Properties predicted by machine learning for real and hypothetical materials:

[ML-r2SCAN] rhombohedral SnC₃Rh₄ [R-3m]: abs. cross section per particle volume (small sphere in water, 700–1350 nm) = 4.4 μm²/μm³
[ML-r2SCAN] tetragonal Ca₅Pd₄Zn [I4/mmm]: imaginary dielectric function ε2(633 nm) = 8
[ML-r2SCAN] monoclinic Zn₄Au₂Ga₃ [P2₁/m]: cohesive energy = 2.4 eV atom⁻¹
[ML-r2SCAN] tetragonal KZn₂InGe [I4mm]: interband part of Im ε(ω) at a photon energy of 5 eV = 4.3